Task: estimate the ML-r2SCAN meta-GGA result for amorphous W34Fe52P14 (remark: a learned potential made the glass).
Answer: mass density ρm 12.15 g/cm^3

Task: estimate the ML-r2SCAN meta-GGA result for Zr0.68Sn0.32 metallic glass (remark: a learned potential made the glass).
Answer: mass density ρm 6.77 g/cm^3